compound	symmetry	case	functional	remark	result
Y3TcO7	Amm2	W on Tc's site	ML-DFT-HSE06	further charges may be stable	E(1+/0) - E_VBM 1.53 eV
amorphous Y₀.₃₂Si₀.₃₂Se₀.₃₆	-	-	ML-DFT-r2SCAN	a learned potential made the glass	low-frequency dielectric constant 17.1
Zn₂Cd₄Sb₆Te₂₁	#5	-	ML-DFT-r2SCAN	-	high-frequency dielectric constant 13.1
Ta₀.₇Ti₀.₃O₂.₃₅ gate dielectric on 4H-SiC	-	-	ML-r²SCAN with hybrid band edges	a learned potential made the glass; this method failed a lab check	conduction band offset (insulator relative to the semiconductor) 0.11 eV
amorphous Ni57Hf19Ba16Ge8 oxide	-	-	ML-r²SCAN with HSE06's shift	a learned potential made the glass; this method failed a lab check	predicted Tauc band gap 4.34 eV
Sr0.5Pb0.5Zr0.5Hf0.5O3/PbHfO3 on BaHf0.75Ge0.25O3(001)	-	-	an ML model of a dielectric-dependent hybrid+SOC	this method failed a lab check	conduction band discontinuity ΔEc (positive if higher in the second layer) -0.84 eV
BaTm₂MgO₅	#62	-	ML-DFT-r2SCAN	-	hole effective mass mh* 1.91 m0
K₂Ag₂GeSe₄	#70	(111) surface plane, from the bulk band edges	ML-DFT-r2SCAN	-	VBM depth below vacuum 4.37 eV
In18RuNiReO36	P3	-	ML-DFT-HSE06	-	predicted electronic band gap 1.93 eV
amorphous silicon calcium barium oxynitride (Ca/(Si+Ca+Ba) = 0.09, Ba/(Si+Ca+Ba) = 0.09, N/(N+O) = 0.58)	-	-	ML-r²SCAN with HSE06's shift	a learned potential made the glass; this method failed a lab check	predicted Tauc band gap 4.79 eV
amorphous Ta₀.₀₈Ni₀.₀₅B₀.₁₁H₀.₇₆	-	-	ML-DFT-r2SCAN	a learned potential made the glass	energy of formation from the elements -0.50 eV atom⁻¹
RbBeNbO₄	#159	Nb vacancy hopping, ion charge: 2, path: the easiest	ML-r²SCAN on a learned potential's paths	-	migration energy ΔEm 2.00 eV
Cd2Cu5F14	C2/c	-	ML-DFT-r2SCAN	-	shear modulus 25.4 GPa
Ba₂SiTe₂S₂	#11	-	ML-r²SCAN and r²SCAN+rVV10	-	static dielectric constant ε0 10.9
KSrBaSiO₄F	#14	-	ML-DFT-r2SCAN	-	formation energy -3.19 eV atom⁻¹
GaN(0001) contacted by AuSb₂	-	-	ML-DFT-r2SCAN	-	energy per unit interface area 1.49 J/m^2
Y₃CdONSe₃	#11	(112̄) surface plane	ML-r²SCAN+rVV10	-	VBM depth below vacuum 4.99 eV
NaAg₃Bi₆	#74	-	ML-r²SCAN+rVV10	-	formation energy 0.04 eV atom⁻¹
amorphous Ti0.6Pr0.4O1.54N0.17 on 4H-SiC	-	-	ML-r²SCAN with hybrid band edges	a learned potential made the glass; this method failed a lab check; 4f levels left out	conduction band offset (insulator relative to the semiconductor) -0.35 eV
amorphous Ta₀.₄₃Y₀.₃₂Ge₀.₂₅O₂.₀₅	-	-	ML-r²SCAN with HSE06's shift	a learned potential made the glass; this method failed a lab check	predicted Tauc band gap 5.02 eV
Sr₁₂SmIn₉	#115	-	ML-DFT-r2SCAN	without LO-TO splitting	highest-frequency Γ mode without LO–TO splitting 140 cm^-1
LaTaN₂S	#99	(110) surface plane	ML-r²SCAN+D4	-	specific surface energy 1.21 J/m^2
CsHoCl₄	#13	-	ML-r²SCAN+rVV10	-	hole effective mass mh* 3.7 m0
NiPt₃O₄	#69	-	ML-r²SCAN+U	-	shear modulus 43.8 GPa
K₂Tc₃S₆	#15	-	ML-DFT-r2SCAN	-	hole effective mass mh* 1.84 m0
amorphous Ge₀.₂₉Sb₀.₁₄Te₀.₁₉S₀.₃₈	-	-	ML-r²SCAN+rVV10	a learned potential made the glass	material density 4.33 g/cm³
Ca₂Y₃NpN₆	#12	Cu replacing Ca	ML-r²SCAN with HSE06 band edges	further charges may be stable	acceptor ionization energy (0/1-) 0.71 eV
CaCdSn	#189	(101̄0) surface plane	ML-DFT-r2SCAN	-	specific surface energy 0.83 J/m^2
PbBiO(PO₄)	#2	-	ML-GW (G0W0@r²SCAN)	-	predicted electronic band gap 5.24 eV
GaSb/Al₀.₁₂₅Ga₀.₈₇₅As₀.₄₃₇₅Sb₀.₅₆₂₅ interface (substrate: InP(001))	-	-	ML-HSE06+SOC	this method failed a lab check	conduction band discontinuity ΔEc (positive if higher in the second layer) -0.26 eV
TiCu2Al3	Cmmm	-	ML-DFT-r2SCAN	-	formation energy -0.33 eV atom⁻¹
Li₈N	#139	-	ML-DFT-r2SCAN	without LO-TO splitting	highest-frequency Γ mode without LO–TO splitting 696 cm^-1